crystal; symmetry; theory; result
Rh₄Pd₅Al₄; I4/m; ML-DFT-r2SCAN; predicted bandgap 0.00 eV
Na₉TlB₉IrO₂₁; P6₃/m; ML-DFT-r2SCAN; electron effective mass m* 1.33 m₀